Approximate values from a learned model for possibly hypothetical materials (not first-principles results)

ordered GeSe0.875S0.125 (space group No. 2), N replacing Se / ML-HSE06 (remark: further charges may be stable) / ε(0/-1) − Ev 0.13 eV
Bi3Sc2YLa6O18 (space group No. 2) / ML-r2SCAN / εs 34.5
melt-quenched amorphous Ge–Si–Sb–Te (13 at.% Ge, 9 at.% Si, 24 at.% Sb and 54 at.% Te) / ML-r2SCAN+D3 (remark: a learned potential made the glass) / estimated Eg (without band tails) 1.05 eV
Ta2BaTe6 (space group No. 55) / ML-r2SCANh / formation energy from the elements -0.79 eV atom⁻¹
Zn0.1875Cd0.8125Se/Zn0.375Cd0.5Mg0.125Se on InP(001) / ML-HSE06 + spin-orbit coupling (remark: this method failed a lab check) / conduction-band edge of Zn0.375Cd0.5Mg0.125Se above that of Zn0.1875Cd0.8125Se 0.28 eV
monolayer SnO on NbN(100) / ML-r2SCAN+rVV10 / work of separation without relaxation 1.16 J/m^2
R-3m RbSmO2(0001) on P-3m1 SrMg2N2(10-11) / ML-r2SCAN+rVV10 (remark: this method failed a lab check) / W_sep 0.20 J/m^2
GaN with an a-Nb0.9Er0.1O2.4 overlayer / ML-r2SCAN with hybrid band edges (remark: a learned potential made the glass; this method failed a lab check; 4f levels left out) / conduction band offset (Nb0.9Er0.1O2.4 relative to GaN) 0.84 eV
interface between NiAl(110) and Sr-terminated SrZrO3(010) / ML-r2SCAN+rVV10 (remark: this method failed a lab check) / W_sep 1.14 J/m^2
ZnAl3SiN5 (space group P2221) / ML-DD-r2SCANH with spin-orbit coupling / estimated Eg 5.72 eV
Rb2NaAlP2 (space group Ibam) / ML-r2SCAN and r2SCAN+rVV10 / εs 9.7
Sn3RaBa2H12 (space group No. 58), (101) facet / ML-r2SCAN / ionization potential 4.39 eV